Machine-learning estimates, not calculations

Task: estimate the surrogate r2SCAN+rVV10 result for a film of P-4m2 AlInAs2(112) [zincblende (110)] on Pm-3m BaSnO3(110).
Answer: ideal work of separation 1.63 J/m²

Task: estimate the surrogate r2SCAN+rVV10 result for a film of Fm-3m InTe(111) on P21/c BaO2H2(001) (remark: this method failed a lab check: work of separation).
Answer: ideal work of separation 0.36 J/m²

Task: estimate the surrogate r2SCAN+rVV10 result for a film of R-3m Bi2Se3(0001) on P4/ncc Sr3SiO5(101).
Answer: ideal work of separation 0.58 J/m²

Q: What does surrogate r2SCAN+rVV10 give for a film of P63/mmc C(0001) on C2/c BiVO4(11-1) (remark: this method failed a lab check: work of separation)?
A: The ideal work of separation is 0.34 J/m².

Task: estimate the surrogate r2SCAN+rVV10 result for P-6m2 MoP(0001) on Pm-3m TmIn3(100).
Answer: ideal work of separation 3.44 J/m²

Task: estimate the surrogate r2SCAN+rVV10 result for a film of Fm-3m PrH2(111) on P63/mmc Zr(10-11).
Answer: ideal work of separation 2.06 J/m²

Task: estimate the surrogate r2SCAN+rVV10 result for P6/mmm TaB2(10-11) on Pm-3m TbZn(110).
Answer: ideal work of separation 2.89 J/m²

Task: estimate the surrogate r2SCAN+rVV10 result for Fm-3m LaTe(100) on P42/mnm IrO2(100).
Answer: ideal work of separation 3.05 J/m²

Task: estimate the surrogate r2SCAN+rVV10 result for Fm-3m Au(100) on Fd-3m LaRu2(111).
Answer: ideal work of separation 2.77 J/m²

Task: estimate the surrogate r2SCAN+rVV10 result for a film of Pbcn V2C(110) on Fm-3m LaMg3(100).
Answer: ideal work of separation 2.76 J/m²

Q: What does surrogate r2SCAN+rVV10 give for a film of I41md NbP(001) on P63mc KSnAs(10-10) (remark: this method failed a lab check: work of separation)?
A: The ideal work of separation is 2.08 J/m².

Task: estimate the surrogate r2SCAN+rVV10 result for a film of Pm-3n V3Si(111) on P6/mmm BaAg5(0001).
Answer: ideal work of separation 2.6 J/m²

Q: What does surrogate r2SCAN+rVV10 give for Pnma PbBr2(001) on Fm-3m ThO2(111)?
A: The ideal work of separation is 0.36 J/m².

Q: What does surrogate r2SCAN+rVV10 give for Pna21 MgGeN2(010) on Cmcm Gd3NbO7(010)?
A: The ideal work of separation is 1.26 J/m².

Q: What does surrogate r2SCAN+rVV10 give for a film of P-6m2 MoP(0001) on P-6m2 GaSe(0001) (remark: this method failed a lab check: work of separation)?
A: The ideal work of separation is 1.57 J/m².

Task: estimate the surrogate r2SCAN+rVV10 result for a film of I4/m Zr5Te4(100) on Pm-3m TiRu(110).
Answer: ideal work of separation 1.91 J/m²

Q: What does surrogate r2SCAN+rVV10 give for the Zn(0001)/WO2(100) interface (remark: this method has passed no lab check, and failed one on pairs that react)?
A: The ideal work of separation is 0.79 J/m².

Task: estimate the surrogate r2SCAN+rVV10 result for Fm-3m Co2MnGa(100) on Fm-3m Al(110).
Answer: ideal work of separation 4 J/m²

Q: What does surrogate r2SCAN+rVV10 give for a film of I4/mmm TiAl3(001) on Fm-3m Ar(110) (remark: this method failed a lab check: work of separation)?
A: The ideal work of separation is 0.14 J/m².

Task: estimate the surrogate r2SCAN+rVV10 result for a film of Fd-3m NdPt2(110) on Pnma CaSnO3(001) (remark: this method failed a lab check: work of separation).
Answer: ideal work of separation 2.44 J/m²

Q: What does surrogate r2SCAN+rVV10 give for Pm-3n V3Sb(100) on Pm-3m BaMoO3(100)?
A: The ideal work of separation is 3.18 J/m².

Task: estimate the surrogate r2SCAN+rVV10 result for I4/mmm TiAl3(101) on P-62m Pt2Ge(11-21).
Answer: ideal work of separation 3.98 J/m²

Q: What does surrogate r2SCAN+rVV10 give for a film of Cmcm BaCu4S3(011) on I4/mmm Tb2O2Te(103)?
A: The ideal work of separation is 1.02 J/m².

Q: What does surrogate r2SCAN+rVV10 give for a film of Pm-3m BaMoO3(100) on Fm-3m Au(111)?
A: The ideal work of separation is 1.53 J/m².